Estimates for ideal, clean interfaces

According to estimated r²SCAN+rVV10, a rhombohedral Y2C (0001)/cubic YAg (110) junction has a work of separation per unit area of 1.84 J m-2.
According to estimated r²SCAN+rVV10, R-3m CsICl2(01-12) on R-3m SrCN2(01-12) has a work of separation per unit area of 0.34 J m-2.
According to estimated r²SCAN+rVV10, a cubic Pd (111)/hexagonal CaIn2P2 (0001) junction (remark: this method failed a lab check: work of separation) has a work of separation per unit area of 2.98 J m-2.
According to estimated r²SCAN+rVV10, P63/mmc Cd(10-11) on P63/mmc Mg(10-10) has a work of separation per unit area of 1.35 J m-2.
According to estimated r²SCAN+rVV10, a cubic Ca (100)/tetragonal ZrS (001) junction has a work of separation per unit area of 0.9 J m-2.
At the estimated r²SCAN+rVV10 level, a hexagonal NiSb (10-10)/cubic LaRu2 (100) junction shows a work of separation per unit area of 2.65 J m-2.
At the estimated r²SCAN+rVV10 level, a rhombohedral Ti5Al2C3 (0001)/monoclinic La2Si2O7 (001) junction (remark: this method failed a lab check: work of separation) shows a work of separation per unit area of 1.92 J m-2.
According to estimated r²SCAN+rVV10, a tetragonal NbPd3 (001)/cubic Y2C3 (100) junction has a work of separation per unit area of 2.88 J m-2.
According to estimated r²SCAN+rVV10, a hexagonal ZrTe (10-10)/orthorhombic LaScO3 (001) junction (remark: this method failed a lab check: work of separation) has a work of separation per unit area of 0.47 J m-2.
At the estimated r²SCAN+rVV10 level, Imm2 Cu2GeTe3(010) on P42/mnm CrO2(100) shows a work of separation per unit area of 0.9 J m-2.
At the estimated r²SCAN+rVV10 level, a tetragonal Mo2N (100)/orthorhombic NiB (010) junction shows a work of separation per unit area of 4.13 J m-2.
According to estimated r²SCAN+rVV10, a cubic NbN (100)/cubic TbNiSb (100) junction (remark: this method failed a lab check: work of separation) has a work of separation per unit area of 1.87 J m-2.